Values estimated by a neural network for possibly hypothetical materials (not simulated directly)

Crystal & Space group & Theory & Conduction-band spin-splitting coefficient α [eV Å] \\
\hline
UBa$_2$O$_2$N$_2$ & I4/mmm, #139 & ML-r2SCAN with spin–orbit coupling & 0.0000 \\
CaH$_2$At$_2$ & C2/m, #12 & ML-r2SCAN with spin–orbit coupling & 0.0000 \\
Rb5AuF4 & Cm & ML-r2SCAN with spin–orbit coupling & 0.1432 \\
BaO$_3$ & P2$_1$2$_1$2, #18 & ML-r2SCAN with spin–orbit coupling & 0.0723 \\
AlIBr$_3$Cl$_3$ & Pc, #7 & ML-r2SCAN with spin–orbit coupling & 0.1859 \\
AgCaGaF6 & P-3m1 & ML-r2SCAN with spin–orbit coupling & 0.0000 \\
K2SnTeO6 & P-31c & ML-r2SCAN with spin–orbit coupling & 0.0000 \\
LaF$_3$ & P2$_1$/c, #14 & ML-r2SCAN with spin–orbit coupling & 0.0000 \\
Ca$_5$As$_3$O$_{12}$Cl & P6$_3$/m, #176 & ML-r2SCAN with spin–orbit coupling & 0.0000 \\
UCu$_2$Rb$_2$S$_4$ & C2/m, #12 & ML-r2SCAN with spin–orbit coupling & 0.0000 \\
BeLi$_4$Sr$_4$K$_6$Cl$_{20}$ & I4/mmm, #139 & ML-r2SCAN with spin–orbit coupling & 0.0000 \\
SrK$_2$As$_2$O$_6$ & P$\bar{3}$m1, #164 & ML-r2SCAN with spin–orbit coupling & 0.0000 \\